Rough figures, taken from calculations and perturbed at random.

The approximate r²SCAN data give the segregation energy (from the interior of Si0.5Ge0.5) for Mg substituting for Ge or Si at the Si0.5Ge0.5/Si(111) heterointerface (0.65·10¹⁴ at./cm²) (remark: the alloy is an ordered stand-in) as about 0.1 eV.
Property: segregation energy (from the interior of Si0.75Ge0.25); system: interstitial H at the Si0.75Ge0.25/Si(001) interface (0.84·10¹⁴ at./cm²) (remark: the alloy is an ordered stand-in); approximate r²SCAN value: 0.0 eV.
For a system consisting of Te incorporated on the As sublattice at the Al0.5Ga0.5As-on-GaAs(001) interface (1.56·10¹⁴ at./cm²), the approximate r²SCAN segregation energy (from the interior of Al0.5Ga0.5As) is -0.03 eV.
Checked the approximate r²SCAN segregation energy (from the interior of Ge) for Se replacing Ge or Si at the interface between Ge and the Si(111) substrate (1.95·10¹⁴ at./cm²) and got -0.23 eV.
Within the approximate r²SCAN approximation, the segregation energy (from the interior of Si) for C_Ge or C_Si at the interface between Si and the Si0.75Ge0.25(001) substrate (0.41·10¹⁴ at./cm²) (remark: the alloy is an ordered stand-in) takes the value 0.01 eV.
The short answer is that the approximate r²SCAN segregation energy (from the interior of AlAs) for Al- or Ga-site Mg at the AlAs-on-GaAs(001) interface (1.56·10¹⁴ at./cm²) is about 0.0 eV.
Estimated segregation energy (from the interior of AlN) for As incorporated on the N sublattice at the AlN-on-GaN(0001) interface (0.71·10¹⁴ at./cm²) (approximate r²SCAN): -1.41 eV.
According to approximate r²SCAN, the segregation energy (from the interior of Si0.5Ge0.5) for interstitial H at the Si0.5Ge0.5/Ge(001) interface (1.55·10¹⁴ at./cm²) (remark: the alloy is an ordered stand-in) equals about 0.05 eV.
Density functional theory with approximate HSE puts the segregation energy (from the interior of Ge) for Ga in place of Ge or Si at the interface of Si0.5Ge0.5 on Ge(001) (1.55×10¹⁴ per cm²) (remark: the alloy is an ordered stand-in) at about 0.03 eV.
Going by approximate r²SCAN, the segregation energy (from the interior of Si) for interstitial O at the Si0.5Ge0.5/Si(111) interface (0.65·10¹⁴ at./cm²) (remark: the alloy is an ordered stand-in) should be -0.3 eV.
The approximate HSE functional places the segregation energy (from the interior of Si0.75Ge0.25) for N substituting for Ge or Si at the Si0.75Ge0.25/Si(001) heterointerface (1.69·10¹⁴ at./cm²) (remark: another sort of site lies lower; the alloy is an ordered stand-in; a nearly equal site gives another shift) at 0.0 eV.
With exchange and correlation described by approximate r²SCAN, the segregation energy (from the interior of Ge) for Se replacing Ge or Si at the interface between Ge and the Si(110) substrate (0.8·10¹⁴ at./cm²) is 0.02 eV.
The approximate HSE segregation energy (from the interior of Si) for Tl in place of Ge or Si at the interface of Si0.75Ge0.25 on Si(110) (1.19×10¹⁴ per cm²) (remark: the alloy is an ordered stand-in) is about -0.12 eV.
Approximate HSE puts the segregation energy (from the interior of Si) for interstitial Cu at the Si0.75Ge0.25/Si(001) interface (1.69·10¹⁴ at./cm²) (remark: the alloy is an ordered stand-in) at -0.1 eV.
At the approximate r²SCAN level, the segregation energy (from the interior of GaAs) for Ga- or In-site Be at the In0.5Ga0.5P-on-GaAs(001) interface (1.56·10¹⁴ at./cm²) is 0.0 eV.
The short answer is that the approximate HSE segregation energy (from the interior of Si) for Na as an interstitial at the interface of Ge on Si(111) (1.95×10¹⁴ per cm²) is about -0.2 eV.
The approximate r²SCAN result for the segregation energy (from the interior of Si) of Ga substituting for Ge or Si at the Si0.75Ge0.25/Si(001) heterointerface (1.69·10¹⁴ at./cm²) (remark: the alloy is an ordered stand-in) is about -0.09 eV.
The segregation energy (from the interior of Al0.5Ga0.5As) for Sn in place of Al or Ga at the interface of Al0.5Ga0.5As on GaAs(001) (1.56×10¹⁴ per cm²), according to approximate HSE, is 0.05 eV.
